A fitted model's guesses (not simulated directly).

## intermetallic Mg2Ag6Zn3 in #12
ML-DFT (r2SCAN) results
formation energy per atom: -0.1 eV per atom